1. glassy Si₁₄Te₇₉Se₇ (at.%): ML-r²SCAN+D3 (remark: a learned potential made the glass) ΔE_form 0.04 eV/atom
2. glassy As₅Sb₂₂Te₃₉Se₃₄ (at.%): ML-r²SCAN+D3 (remark: a learned potential made the glass) ΔE_form -0.03 eV/atom
3. amorphous S57Y29Ta14 oxynitride with 24% N: ML-r²SCAN (remark: a learned potential made the glass) ΔE_form -2.33 eV/atom
4. glassy Ge₃₀Si₁₀Sb₁₄Se₄₆ (at.%): ML-r²SCAN+D3 (remark: a learned potential made the glass) ΔE_form -0.12 eV/atom
5. glassy Si₀.₆₈Ti₀.₁₆La₀.₁₆O₁.₁₆₉N₀.₅₀₁: ML-r²SCAN (remark: a learned potential made the glass) ΔE_form -2.47 eV/atom
6. glassy Si₃As₁₅Te₈₂ (at.%): ML-r²SCAN+D3 (remark: a learned potential made the glass) ΔE_form 0.12 eV/atom
7. glassy Ge₆₄Se₃₆ (at.%): ML-r²SCAN+D3 (remark: a learned potential made the glass) ΔE_form -0.05 eV/atom
8. glassy Si₂₆Se₇₄ (at.%): ML-r²SCAN+D3 (remark: a learned potential made the glass) ΔE_form -0.30 eV/atom
9. amorphous As oxynitride with 17% N: ML-r²SCAN (remark: a learned potential made the glass) ΔE_form -1.52 eV/atom
10. amorphous La40Al32Si28 oxide: ML-r²SCAN (remark: a learned potential made the glass) ΔE_form -3.35 eV/atom
11. glassy La₀.₇₁Si₀.₂₁Ti₀.₀₈O₁.₄₅₅N₀.₁₂₇: ML-r²SCAN (remark: a learned potential made the glass) ΔE_form -3.30 eV/atom
12. glassy (MgO)₀.₇₁(SiO₂)₀.₁₉₇(Al₂O₃)₀.₀₉₃: ML-r²SCAN (remark: a learned potential made the glass) ΔE_form -2.92 eV/atom
13. amorphous Si82Ta18 oxynitride with 12% N: ML-r²SCAN (remark: a learned potential made the glass) ΔE_form -2.64 eV/atom
14. a-Al0.62Ta0.26Si0.12O1.82: ML-r²SCAN (remark: a learned potential made the glass) ΔE_form -3.04 eV/atom
15. glassy (Ta₂O₅)₀.₅₃(Ga₂O₃)₀.₂₉(Al₂O₃)₀.₁₈: ML-r²SCAN (remark: a learned potential made the glass) ΔE_form -2.81 eV/atom
16. amorphous Ge66Y34 oxide: ML-r²SCAN (remark: a learned potential made the glass) ΔE_form -2.62 eV/atom
17. melt-quenched amorphous Ga₈₄Ge₃As₁₃ (at.%): ML-r²SCAN+D3 (remark: a learned potential made the glass) ΔE_form -0.50 eV/atom
18. glassy (SiO₂)₀.₉₀₁(Ta₂O₅)₀.₀₉₉: ML-r²SCAN (remark: a learned potential made the glass) ΔE_form -2.92 eV/atom
19. amorphous Y29As29Sr24Al18 oxide: ML-r²SCAN (remark: a learned potential made the glass) ΔE_form -3.03 eV/atom
20. amorphous Ge49As8Se35S8: ML-r²SCAN+D3 (remark: a learned potential made the glass) ΔE_form -0.08 eV/atom
21. amorphous Al41Sc37Ta22 oxide: ML-r²SCAN (remark: a learned potential made the glass) ΔE_form -3.25 eV/atom
22. amorphous Si55Sr26Y19 oxynitride with 30% N: ML-r²SCAN (remark: a learned potential made the glass) ΔE_form -2.63 eV/atom
23. glassy Ga₂₁Se₇₉ (at.%): ML-r²SCAN+D3 (remark: a learned potential made the glass) ΔE_form -0.23 eV/atom
24. glassy (SiO₂)₀.₇₀₂(TiO₂)₀.₂₃₄(La₂O₃)₀.₀₆₄: ML-r²SCAN (remark: a learned potential made the glass) ΔE_form -3.05 eV/atom